Machine-learning estimates, not calculations

With estimated HSE06, we obtain for a nitrogen–manganese defect pair (N_i–Mn_i) in aluminum nitride (AlN) a complex binding energy (energy released on pairing) for EF at the VBM of -1.03 eV.
Calculations on a beryllium–fluorine defect pair (Be_i–F_O) in beta-Ga2O3 in C2/m with estimated HSE06 yield a complex binding energy (energy released on pairing) for F_O^{+1} + Be_i^{+2} ⇌ (F_O-Be_i)^{+3} of -0.79 eV.